Estimated by a model fitted to DFT

| compound | functional | remark | ideal work of separation [J m-2] |
|---|---|---|---|
| cubic La (111) covered by orthorhombic Cu$_2$GeTe$_3$ (101) | ML-predicted r2SCAN+rVV10 | - | 2.2 |
| orthorhombic Co$_2$Si (100) covered by AuCu3-type TmIn$_3$ (100) | ML-predicted r2SCAN+rVV10 | - | 3.4 |
| Im-3m Li(100) on Pm-3m YPt3(110) | ML-predicted r2SCAN+rVV10 | - | 3.5 |
| CuZn(110) on WB(112) (α-MoB structure) | ML-predicted r2SCAN+rVV10 | this method has passed no lab check, and failed one on pairs that react | 3.2 |
| cubic Cu$_3$NbS$_4$ (110) covered by orthorhombic BaSiN$_2$ (010) | ML-predicted r2SCAN+rVV10 | - | 0.9 |
| cubic ZnS (111)A covered by cubic RhSi (111) | ML-predicted r2SCAN+rVV10 | this method failed a lab check: work of separation | 1.7 |
| trigonal CaMg$_2$As$_2$ (0001) covered by cubic YIr$_2$ (110) | ML-predicted r2SCAN+rVV10 | this method failed a lab check: work of separation | 2.3 |
| bcc Na (110) covered by cubic Mo$_3$Ga (111) | ML-predicted r2SCAN+rVV10 | - | 1.5 |
| P63/mmc Mg(10-11) on P63/mmc Dy(0001) | ML-predicted r2SCAN+rVV10 | - | 1.8 |
| Na (110)/OsB$_2$ (210) interface | ML-predicted r2SCAN+rVV10 | this method has passed no lab check, and failed one on pairs that react | 1.8 |
| Pm-3m Ti3InN(100) on Pnma IrSi(011) | ML-predicted r2SCAN+rVV10 | - | 3.7 |
| Fm-3m TaN(100) on P63/mmc LiO(0001) | ML-predicted r2SCAN+rVV10 | this method failed a lab check: work of separation | 2.1 |